Estimates from a network trained on simulations (not calculations):

- MgS (100) [Fm-3m] covered by Ni<sub>3</sub>Sn<sub>4</sub> (100) [C2/m], coincidence cell 2: ML-r2SCAN+rVV10 with HSE06 band edges (remark: this method failed a lab check) Φ<sub>Bn</sub> 1.38 eV
- Rh<sub>2</sub>Si/InP (100) interface: ML-r2SCAN interface energy 0.78 J/m^2